Approximate values from a learned model for possibly hypothetical materials

Calculations on a Tb-for-In substitution in cubic ordered In0.875Ga0.125P (F-43m, #216) (under the most favorable growth conditions for the defect) with ML-r2SCAN+rVV10 with HSE06 band edges (remark: further charges may be stable) yield a defect formation energy at mid-gap of 1.8 eV.
Calculations on lithium at the magnesium position (Li_{Mg}) in orthorhombic Mg₂GaPN₄ (Pmn2₁) (optimal growth conditions for forming the defect) with ML-r2SCAN with HSE06 band edges (remark: further charges may be stable) yield a defect formation energy at mid-gap of 0.7 eV.
Calculations on an interstitial hydrogen atom (Hᵢ) in triclinic ordered Hf₀.₈₇₅Zr₀.₁₂₅O₂ (P1) (optimal growth conditions for forming the defect) with ML-r2SCAN with HSE06 band edges (remark: further charges may be stable) yield a defect formation energy at mid-gap of 1.2 eV.
With ML-r2SCAN with HSE06 band edges, we obtain for a magnesium-on-radium antisite defect (Mg_{Ra}) in tetragonal Ra₂MgSi₂O₇ (P-42₁m) (optimal growth conditions for forming the defect) (remark: further charges may be stable) a defect formation energy at mid-gap of 1.6 eV.
With ML-r2SCAN+rVV10 with HSE06 band edges, we obtain for silicon at the aluminum position (Si_{Al}) in monoclinic Ag₂Al₂TeSe₃ (C2) (optimal growth conditions for forming the defect) (remark: further charges may be stable) a defect formation energy at mid-gap of 0.7 eV.
Calculations on an interstitial aluminum atom (Alᵢ) in tetragonal Hf₃GeO₈ (I-42m) with an ML model of the study of a defect (r2SCAN, against HSE06's band edges) (remark: further charges may be stable) yield a ΔH_f of the defect at E_F = E_VBM + E_g/2 in its most favorable growth limit of 4.1 eV.
With ML-r2SCAN+rVV10 with HSE06 band edges, we obtain for antimony at the sulfur position (Sb_{S}) in monoclinic Cd₃Se₂S (Cc) (optimal growth conditions for forming the defect) (remark: further charges may be stable) a defect formation energy at mid-gap of 1.3 eV.
Calculations on zirconium at the yttrium position (Zr_{Y}) in orthorhombic BaYAgTe₃ (Cmcm) (optimal growth conditions for forming the defect) with ML-r2SCAN+rVV10 with HSE06 band edges (remark: further charges may be stable) yield a defect formation energy at mid-gap of 0.6 eV.
Calculations on hafnium at the niobium position (Hf_{Nb}) in tetragonal Sr₂GaNbO₆ (I4/m) (optimal growth conditions for forming the defect) with ML-r2SCAN with HSE06 band edges (remark: further charges may be stable) yield a defect formation energy at mid-gap of -1.0 eV.
Calculations on an interstitial hydrogen atom (Hᵢ) in rhombohedral CdGa₄P₄S (R3m) with an ML model of the study of a defect (r2SCAN+rVV10, against HSE06's band edges) (remark: further charges may be stable) yield a ΔH_f of the defect at E_F = E_VBM + E_g/2 in its most favorable growth limit of 2.0 eV.
With ML-r2SCAN with HSE06 band edges, we obtain for dysprosium at the scandium position (Dy_{Sc}) in cubic MgSc₂Se₄ (Fd-3m) (optimal growth conditions for forming the defect) (remark: further charges may be stable) a defect formation energy at mid-gap of 0.2 eV.
Calculations on S vacancy in SbAuPtS3 (P212121) (in the growth that favours it most) with ML-r2SCAN with HSE06 band edges (remark: further charges may be stable) yield a defect formation energy at mid-gap of 1.4 eV.
Calculations on an interstitial hydrogen atom (Hᵢ) in monoclinic Y₂HfO₅ (C2/m) (optimal growth conditions for forming the defect) with ML-r2SCAN with HSE06 band edges (remark: further charges may be stable) yield a defect formation energy at mid-gap of 0.8 eV.
With ML-r2SCAN+rVV10 with HSE06 band edges, we obtain for tin at the bismuth position (Sn_{Bi}) in trigonal SrMg₂Bi₂ (P-3m1) (optimal growth conditions for forming the defect) (remark: further charges may be stable) a defect formation energy at mid-gap of 0.2 eV.
Calculations on sodium at the strontium position (Na_{Sr}) in orthorhombic Sr₂Si (Pnma) (optimal growth conditions for forming the defect) with ML-r2SCAN with HSE06 band edges (remark: further charges may be stable) yield a defect formation energy at mid-gap of 0.5 eV.
Calculations on lithium at the zinc position (Li_{Zn}) in tetragonal SrZnPF (P4/nmm) (optimal growth conditions for forming the defect) with ML-r2SCAN with HSE06 band edges (remark: further charges may be stable) yield a defect formation energy at mid-gap of -0.3 eV.
With ML-r2SCAN with HSE06 band edges, we obtain for the sulfur vacancy (V_{S}) in orthorhombic AgNiBiS₃ (P2₁2₁2₁) (optimal growth conditions for forming the defect) (remark: further charges may be stable) a defect formation energy at mid-gap of 1.2 eV.
Calculations on molybdenum at the vanadium position (Mo_{V}) in tetragonal Ta₉VO₂₅ (I-4) (optimal growth conditions for forming the defect) with ML-r2SCAN with HSE06 band edges (remark: further charges may be stable) yield a defect formation energy at mid-gap of -1.2 eV.
Calculations on bismuth at the zirconium position (Bi_{Zr}) in orthorhombic PbZrO₃ with an ML model of the study of a defect (r2SCAN, against HSE06's band edges) (remark: further charges may be stable) yield a ΔH_f of the defect at E_F = E_VBM + E_g/2 in its most favorable growth limit of 0.6 eV.
With ML-r2SCAN with HSE06 band edges, we obtain for zirconium at the tantalum position (Zr_{Ta}) in hexagonal Sr₄Ta₂O₉ (P6₃/m) (optimal growth conditions for forming the defect) (remark: further charges may be stable) a defect formation energy at mid-gap of -0.1 eV.
Calculations on europium at the silver position (Eu_{Ag}) in monoclinic AgSbS₂ (C2/c) (optimal growth conditions for forming the defect) with ML-r2SCAN with HSE06 band edges (remark: further charges may be stable) yield a defect formation energy at mid-gap of 0.9 eV.
Calculations on the fluorine vacancy (V_{F}) in monoclinic TlHfF₅ (P2₁/c) (optimal growth conditions for forming the defect) with ML-r2SCAN with HSE06 band edges (remark: further charges may be stable) yield a defect formation energy at mid-gap of 0.7 eV.
Calculations on chromium at the cobalt position (Cr_{Co}) in monoclinic CuZnCo₂GeSi₂BN₈ (Pc) with an ML model of the study of a defect (r2SCAN, against HSE06's band edges) (remark: further charges may be stable) yield a ΔH_f of the defect at E_F = E_VBM + E_g/2 in its most favorable growth limit of 1.9 eV.
Calculations on fluorine at the oxygen position (F_{O}) in tetragonal Zr₃GeO₈ (I-42m) (optimal growth conditions for forming the defect) with ML-r2SCAN with HSE06 band edges (remark: further charges may be stable) yield a defect formation energy at mid-gap of 0.1 eV.